# Estimates from a network trained on simulations for materials that may not exist (not first-principles results)

Q: What does ML-r²SCAN+U give for ZnSn2F6 [P42/mnm]?
A: The lower limit of lattice thermal conductivity is 0.564 W m⁻¹ K⁻¹.

Q: What does ML-r²SCAN give for MgAg5 [C2/m] (remark: probably metallic, and in good metals electrons carry most of the heat)?
A: The lower limit of lattice thermal conductivity is 0.619 W m⁻¹ K⁻¹.

Q: What does ML-r²SCAN give for Cr4RuIr3 [#123] (remark: probably metallic, and in good metals electrons carry most of the heat)?
A: The lower limit of lattice thermal conductivity is 1.11 W m⁻¹ K⁻¹.

Task: estimate the ML-r²SCAN result for MgNbZn2 [#139] (remark: probably metallic, and in good metals electrons carry most of the heat).
Answer: lower limit of lattice thermal conductivity 0.98 W m⁻¹ K⁻¹

Q: What does ML-r²SCAN+rVV10 give for Al2VFe7Co2 [#166] (remark: probably metallic, and in good metals electrons carry most of the heat)?
A: The lower limit of lattice thermal conductivity is 1.42 W m⁻¹ K⁻¹.

Q: What does ML-r²SCAN give for Hf4VAgPd18 [#156] (remark: probably metallic, and in good metals electrons carry most of the heat)?
A: The lower limit of lattice thermal conductivity is 0.87 W m⁻¹ K⁻¹.

Task: estimate the ML-r²SCAN result for CuBe [#166] (remark: probably metallic, and in good metals electrons carry most of the heat).
Answer: lower limit of lattice thermal conductivity 1.63 W m⁻¹ K⁻¹

Task: estimate the ML-r²SCAN result for KMgBr3 [P4/mbm].
Answer: lower limit of lattice thermal conductivity 0.472 W m⁻¹ K⁻¹

Q: What does ML-r²SCAN give for Y3Rh2PdIn3 [P-62m] (remark: probably metallic, and in good metals electrons carry most of the heat)?
A: The lower limit of lattice thermal conductivity is 0.593 W m⁻¹ K⁻¹.

Task: estimate the ML-r²SCAN result for TiCr2Co2GeAu6 [#123] (remark: probably metallic, and in good metals electrons carry most of the heat).
Answer: lower limit of lattice thermal conductivity 0.628 W m⁻¹ K⁻¹

Task: estimate the ML-r²SCAN result for TaMgHf [#107] (remark: probably metallic, and in good metals electrons carry most of the heat).
Answer: lower limit of lattice thermal conductivity 0.626 W m⁻¹ K⁻¹

Q: What does ML-r²SCAN give for CaMnAl [Imma] (remark: probably metallic, and in good metals electrons carry most of the heat)?
A: The lower limit of lattice thermal conductivity is 0.96 W m⁻¹ K⁻¹.

Q: What does ML-r²SCAN give for HfIn3P4 [#6] (remark: probably metallic, and in good metals electrons carry most of the heat)?
A: The lower limit of lattice thermal conductivity is 0.612 W m⁻¹ K⁻¹.

Task: estimate the ML-r²SCAN result for Ta11Ge10 [#139] (remark: probably metallic, and in good metals electrons carry most of the heat).
Answer: lower limit of lattice thermal conductivity 0.89 W m⁻¹ K⁻¹

Task: estimate the ML-r²SCAN result for Sn7SiO16 [#2].
Answer: lower limit of lattice thermal conductivity 1.63 W m⁻¹ K⁻¹

Q: What does ML-r²SCAN give for In3SeS4 [Cm]?
A: The lower limit of lattice thermal conductivity is 0.443 W m⁻¹ K⁻¹.

Task: estimate the ML-r²SCAN result for La2MgIn9 [#123] (remark: probably metallic, and in good metals electrons carry most of the heat).
Answer: lower limit of lattice thermal conductivity 0.437 W m⁻¹ K⁻¹

Task: estimate the ML-r²SCAN result for CaBi2B2O7 [#155].
Answer: lower limit of lattice thermal conductivity 0.89 W m⁻¹ K⁻¹

Q: What does ML-r²SCAN give for LaRh4Ag8 [#186] (remark: probably metallic, and in good metals electrons carry most of the heat)?
A: The lower limit of lattice thermal conductivity is 0.649 W m⁻¹ K⁻¹.

Q: What does ML-r²SCAN give for Zr6CoNi8Rh3 [#119] (remark: probably metallic, and in good metals electrons carry most of the heat)?
A: The lower limit of lattice thermal conductivity is 1.01 W m⁻¹ K⁻¹.

Q: What does ML-r²SCAN give for ScTa2S4 [#44] (remark: probably metallic, and in good metals electrons carry most of the heat)?
A: The lower limit of lattice thermal conductivity is 0.91 W m⁻¹ K⁻¹.

Task: estimate the ML-r²SCAN result for BaSr7Y8Zn4O24 [#12].
Answer: lower limit of lattice thermal conductivity 1.17 W m⁻¹ K⁻¹

Task: estimate the ML-r²SCAN result for SrIrGa2 [#65] (remark: probably metallic, and in good metals electrons carry most of the heat).
Answer: lower limit of lattice thermal conductivity 0.594 W m⁻¹ K⁻¹

Q: What does ML-r²SCAN give for Hg6Mg23Sb [#225] (remark: probably metallic, and in good metals electrons carry most of the heat)?
A: The lower limit of lattice thermal conductivity is 0.574 W m⁻¹ K⁻¹.

Q: What does ML-r²SCAN+rVV10 give for Th2SiH2S [#7]?
A: The lower limit of lattice thermal conductivity is 0.815 W m⁻¹ K⁻¹.

Q: What does ML-r²SCAN+rVV10 give for SrSnO2 [P4/mmm] (remark: probably metallic, and in good metals electrons carry most of the heat)?
A: The lower limit of lattice thermal conductivity is 0.802 W m⁻¹ K⁻¹.

Q: What does ML-r²SCAN give for HoIrLi [#189] (remark: probably metallic, and in good metals electrons carry most of the heat)?
A: The lower limit of lattice thermal conductivity is 0.591 W m⁻¹ K⁻¹.

Task: estimate the ML-r²SCAN result for CaPd2Ag3 [#139] (remark: probably metallic, and in good metals electrons carry most of the heat).
Answer: lower limit of lattice thermal conductivity 0.619 W m⁻¹ K⁻¹

Task: estimate the ML-r²SCAN result for RaNbO2(AsO4) [P21/c].
Answer: lower limit of lattice thermal conductivity 0.794 W m⁻¹ K⁻¹

Task: estimate the ML-r²SCAN result for NbVCTe2 [#156] (remark: probably metallic, and in good metals electrons carry most of the heat).
Answer: lower limit of lattice thermal conductivity 0.680 W m⁻¹ K⁻¹

Q: What does ML-r²SCAN give for SrVAu2Sb2 [#44] (remark: probably metallic, and in good metals electrons carry most of the heat)?
A: The lower limit of lattice thermal conductivity is 0.445 W m⁻¹ K⁻¹.

Q: What does ML-r²SCAN give for Cs2In6PdO8F6 [#129]?
A: The lower limit of lattice thermal conductivity is 0.87 W m⁻¹ K⁻¹.